Surrogate-model predictions

{"formula": "Pm-3m PrCd (100)/Im-3m Mo (111) stack", "xc": "ML-r2SCAN+rVV10", "work of separation [J/m^2]": 3.44}
{"formula": "Hf (0001)–ZrO2 (101) (tetragonal zirconia structure) interface", "xc": "ML-r2SCAN+rVV10", "remark": "this method failed a lab check: a work of adhesion's change between two substrates", "work of separation [J/m^2]": 2.35}